Predictions of a model fitted to DFT.

[ML-r2SCAN+rVV10 with HSE06 band edges] I-42m Zr3GeO8(101) on C2/c BiO2(100): valence band offset E_v(Zr3GeO8) − E_v(BiO2) = -0.29 eV
[ML-r2SCAN+rVV10 with HSE06 band edges] WSe2 (0001) [P63/mmc]/PbZrO3 (011) [Pbam] interface: valence band offset E_v(WSe2) − E_v(PbZrO3) = 1.39 eV